Machine-learning estimates, not calculations

{"compound": "Cu(110) [Fm-3m] deposited on YMg(110) [Pm-3m]", "method": "estimated r2SCAN+rVV10", "work of separation [J/m²]": 2.72}
{"compound": "In(001) [I4/mmm] deposited on Sc2Si2O7(110) [C2/m]", "method": "estimated r2SCAN+rVV10", "remark": "this method failed a lab check: work of separation", "work of separation [J/m²]": 0.37}